Approximate values: calculated results with some random noise added.

The value we adopt for the approximate PBE0 (+/−) charge transition level above the VBM of Ca on Hf's site next to interstitial H in monoclinic HfO2 (P21/c) (remark: the host may rearrange around Ca_Hf–H_i(+1)) is 1.17 eV.
Within approximate HSE, the metastable (4+/3+) charge transition level above the VBM for the C_O-Mg_Zr complex in monoclinic ZrO2 comes to 3.64 eV.
System: the Si0.75Ge0.25/Si(001) heterostructure with an interfacial Ge or Si atom replaced by S (1.69×10¹⁴ cm⁻²) (remark: the alloy is an ordered stand-in); functional: approximate HSE; energy of segregation from the silicon interior to the interface: about -0.14 eV.
With the approximate PBE0 functional, the (+/0) charge transition level above the VBM for the Mg_Si-F_i complex in low quartz (SiO2) (remark: Mg_Si–F_i(+1) can rearrange into a lower defect; the host may rearrange around Mg_Si–F_i(+1); Mg_Si–F_i(0) can rearrange into a lower defect; Mg_Si–F_i can rearrange into a lower defect) works out to about 1.8 eV.
When diffusion of W-site Ti via W vacancies in bcc W (Im-3m, no. 229) is treated with approximate r²SCAN, the activation energy for diffusion is about 5.6 eV.
The complex binding energy (neutral defects, positive means attraction) for the C_N-C_N complex in sinoite (Si2N2O), according to approximate HSE, is -0.27 eV.
With approximate HSE, the complex binding energy (neutral defects, positive means attraction) for the As_Si-Hf_Si complex in α-quartz SiO2 is about 0.00 eV.
The approximate r2SCAN (Ansatz, relaxing) grain boundary segregation energy per defect for the N-doped Cu Σ5(310) GB (interstitial site 1) is about -0.63 eV.
Within approximate HSE, the 3D migration barrier for Mg migration by the vacancy mechanism in Sc2O3 (Ia-3, bixbyite, on Sc's site, paired with a vacancy of Sc, charge -4) (remark: The guest and the vacancy have formal charges of one sign, so they may repel, and be kept together only by the definition) comes to 2.60 eV.
Method: approximate r2SCAN (Ansatz, unrelaxed, spin orbit: False); property: change in electron Schottky barrier height; structure: Si-site In at the junction of amorphous Ti0.50Si0.50 with Si (sample no. 11, layer 1, site no. 1, local environment: 3 Ti, 3 Si); value: 0.01 eV.
According to approximate r2SCAN+rVV10 with HSE06 band edges, the CBM of Pb2ZrTiO6 relative to Bi2S3 for Bi2S3(100) [Pnma] with a Pb2ZrTiO6(100) [I4mm] [perovskite (110)] overlayer equals about 1.24 eV.
For reference, the approximate HSE06+SOC segregation energy ΔE_seg vs. bulk for C for Si in plane 1 (site 1, with 1 Ti and 4 Si as neighbours) at a contact of amorphous Ti0.50Si0.50 on Si, sample 4 is about -0.7 eV.
Based on approximate HSE06+SOC, the CBM of In0.625Ga0.375As relative to In0.6875Al0.3125As0.3125Sb0.6875 for In0.6875Al0.3125As0.3125Sb0.6875/In0.625Ga0.375As on InAs(001) is estimated at -1.15 eV.
Note that the approximate r2SCAN+rVV10 W_sep for SrSi6N8(010) [Imm2] grown on SiO2(10-10) [P3221] is about 2.56 J m⁻².
This section concerns Nb3Mg on amorphous Al2O3 (remark: a learned potential made the glass), whose unrelaxed W_ad in approximate r²SCAN is 2.2 J m⁻².
For the Ge_Zr-Nb_Zr complex in monoclinic ZrO2, the approximate r²SCAN minimum energy found with respect to the nearest pair for charge +1 and defect–defect distance 4.56 Å is about 0.1 eV.
For the Cl_C-Si_C complex in 4H-SiC, the approximate r²SCAN (2+/+) charge transition level above the VBM is about 2.05 eV.
Applied to selenium replacing germanium or silicon at the interface between the Ge layer and the Si0.25Ge0.75(001) substrate (1.59×10¹⁴ cm⁻²) (remark: the alloy is an ordered stand-in), approximate r²SCAN gives the energy of segregation to the interface from within Si0.25Ge0.75 as about 0.00 eV.
